Machine-learning estimates, not calculations

LiTl(110) [Pm-3m]/Ca<sub>3</sub>SnO(110) [Pm-3m] interface; estimated r2SCAN+rVV10 (remark: this method failed a lab check: work of separation); work of separation 0.91 J/m²
Rh(111) [Fm-3m]/TiSi(001) [Pnma] interface; estimated r2SCAN+rVV10; work of separation 4.43 J/m²
P4/mcc NbTe4(111) on P63/mmc Os(10-11); estimated r2SCAN+rVV10; work of separation 2.62 J/m²
Ir(001) on NbB(111) (CrB structure); estimated r2SCAN+rVV10 (remark: this method has passed no lab check, and failed one on pairs that react); work of separation 6.12 J/m²